Compound	Symmetry	System	Method	Remark	Result
Co3Ni2Pt	Cmmm	-	ML-DFT (r2SCAN)	-	site magnetic moment (max.) 2.05 Bohr magnetons
EuHAs<sub>4</sub>O<sub>12</sub>	P-1	-	ML-DFT (r2SCAN)	-	sound velocity v<sub>T</sub> (shear mode) 2.89 km/s
FeSrS<sub>3</sub>	Pm-3m	-	ML-r2SCAN+U	-	interband part of Im ε(ω) at a photon energy of 1 eV 12.7
CoInSe6	P-1	-	ML-DFT (r2SCAN)	-	interband part of Im ε(ω) at a photon energy of 1.25 eV 9.0
Ba<sub>4</sub>Ce<sub>7</sub>Be<sub>4</sub>Sb<sub>2</sub>Rh<sub>13</sub>	P4/mbm	-	ML-DFT (r2SCAN)	-	interband part of Im ε(ω) at a photon energy of 2 eV 17.6
Pr<sub>3</sub>CBr<sub>5</sub>	C2/m	for T = 300 K	ML-r2SCAN+rVV10	-	phonon thermal conductivity (κ<sub>ph</sub>) 0.78 W/m·K
BaGeF<sub>6</sub> (barium hexafluorogermanate)	R-3m	fluorine-site sulfur, in the growth limit that most favours this defect	ML-r2SCAN with HSE06 band edges	further charges may be stable	defect formation energy at the valence band maximum (q = 0) 2.46 eV
Zn<sub>2</sub>VHf	P4/mmm	-	ML-DFT (r2SCAN)	-	magnon band width 322 meV